Values estimated by a neural network (not calculations)

amorphous SiAsSbSe (atomic ratio Si:As:Sb:Se = 10:28:8:54) by ML-r²SCAN+D3 (remark: a learned potential made the glass) -> predicted gap without tail states 1.79 eV
Ti5P2S4 in bilayer form by ML-r²SCAN+rVV10 (remark: this method failed a lab check) -> work of separation 0.396 J/m²
Si0.875Ge0.125/Si0.9375Sn0.0625 on GaAs(001) by ML-HSE06 + spin-orbit coupling (remark: this method failed a lab check) -> hole barrier from the first layer into the second -0.01 eV
VFeOsGa in F-43m by ML-r2SCAN meta-GGA -> predicted band gap 0.00 eV
amorphous Si83P11Bi6 oxide by ML-r2SCAN meta-GGA (remark: a learned potential made the glass) -> static dielectric constant 4.43
Ni2Rh5Cu in I4/mmm by ML-HSE06 hybrid DFT -> predicted band gap 0.00 eV
Fr2Hf3OF12 in R-3m, evaluated at temperature T = 300 K by ML-r2SCAN meta-GGA -> isotopically pure lattice thermal conductivity 1.30 W/(m K)
K2VMnH6 in Fm-3m, (100) surface, from the bulk band edges by ML-r²SCAN+rVV10 -> ionization potential 2.38 eV